Surrogate-model predictions

[ML-estimated r2SCAN+rVV10] film of CrSb(10-10) on Mo(100): work of separation = 3.6 J/m²
[ML-estimated r2SCAN+rVV10] P63/mmc TiSe(10-10) on Pm-3m LaZn(110): work of separation = 1.5 J/m²
[ML-estimated r2SCAN+rVV10] film of ZrTe3(10-1) on NdPt2(110): work of separation = 1.9 J/m²
[ML-estimated r2SCAN+rVV10] Ag(111) on HfGeO4(112) (scheelite structure) (remark: this method failed a lab check: a work of adhesion's change between two substrates): work of separation = 1.1 J/m²
[ML-estimated r2SCAN+rVV10] film of CoSi(100) on YMg(100): work of separation = 3.1 J/m²
[ML-estimated r2SCAN+rVV10] film of Ru5Si3(010) on Al(100): work of separation = 3.7 J/m²
[ML-estimated r2SCAN+rVV10] film of HoMg(110) on Nb2GaC(0001): work of separation = 3.2 J/m²
[ML-estimated r2SCAN+rVV10] I4/mcm Mo5Si3(100) on P213 RhSi(110): work of separation = 3.9 J/m²
[ML-estimated r2SCAN+rVV10] P213 PdGa(111) on I41/amd LuPO4(100) (remark: this method failed a lab check: work of separation): work of separation = 0.6 J/m²
[ML-estimated r2SCAN+rVV10] film of PtSe2(0001) on SnSe2(0001) (remark: this method failed a lab check: work of separation): work of separation = 0.4 J/m²
[ML-estimated r2SCAN+rVV10] Fm-3m YSb(100) on Pm-3m Sr3SnO(110): work of separation = 0.6 J/m²
[ML-estimated r2SCAN+rVV10] Na(110) on top of NiSi(011) (remark: this method has passed no lab check, and failed one on pairs that react): work of separation = 1.6 J/m²
[ML-estimated r2SCAN+rVV10] film of SrTl(110) on CuAu(110): work of separation = 2.1 J/m²
[ML-estimated r2SCAN+rVV10] film of Sb2Te(0001) on MoSe2(0001) (remark: this method failed a lab check: work of separation): work of separation = 0.3 J/m²
[ML-estimated r2SCAN+rVV10] Fd-3m ZnAl2O4(100) on F-43m InP(100): work of separation = 2.3 J/m²
[ML-estimated r2SCAN+rVV10] Fm-3m Pt(111) on I4/mmm OsAl2(001) (remark: this method failed a lab check: work of separation): work of separation = 4.7 J/m²